{"formula": "Zr2InSn (211) surface", "sg": "Ia-3", "xc": "ML-DFT (r2SCAN)", "half the trace of the surface stress tensor (tensile positive) [N/m]": 1.8}
{"formula": "Ba2Fe3 (110) surface", "sg": "P2_1/c", "xc": "ML-r2SCAN+rVV10", "half the trace of the surface stress tensor (tensile positive) [N/m]": 0.3}
{"formula": "Sr2PdCuN", "sg": "P4/mmm", "case": "(113) surface", "xc": "ML-DFT (r2SCAN)", "half the trace of the surface stress tensor (tensile positive) [N/m]": 0.7}
{"formula": "Ni3P2", "sg": "C2/m", "case": "(001) surface", "xc": "ML-DFT (r2SCAN)", "half the trace of the surface stress tensor (tensile positive) [N/m]": 1.4}
{"formula": "MgGa (100) surface", "sg": "P4/mmm", "xc": "ML-DFT (r2SCAN)", "half the trace of the surface stress tensor (tensile positive) [N/m]": 0.7}
{"formula": "CuCd2O3 (130) surface", "sg": "Cmc2_1", "xc": "ML-DFT (r2SCAN)", "half the trace of the surface stress tensor (tensile positive) [N/m]": 0.1}
{"formula": "Cu2ScVO4 (10-10) surface", "sg": "P-3m1", "xc": "ML-r2SCAN+U", "half the trace of the surface stress tensor (tensile positive) [N/m]": 0.7}
{"formula": "Ca2Nb2O7", "sg": "P21", "case": "(001) surface", "xc": "ML-DFT (r2SCAN)", "half the trace of the surface stress tensor (tensile positive) [N/m]": -0.3}
{"formula": "CsNa2Cu3P2", "sg": "R-3m", "case": "(10-14) surface", "xc": "ML-DFT (r2SCAN)", "half the trace of the surface stress tensor (tensile positive) [N/m]": 0.2}
{"formula": "Sr2Mn(NO4)(N2O7)", "sg": "P2_1/c", "case": "(001) facet", "xc": "ML-r2SCAN+U", "half the trace of the surface stress tensor (tensile positive) [N/m]": 0.5}
{"formula": "LaCu2Sb2IrAu4 (101) surface", "sg": "I4/mmm", "xc": "ML-DFT (r2SCAN)", "half the trace of the surface stress tensor (tensile positive) [N/m]": 1.0}
{"formula": "SrBeSbF (001) surface", "sg": "P4/nmm", "xc": "ML-DFT (r2SCAN)", "half the trace of the surface stress tensor (tensile positive) [N/m]": -0.2}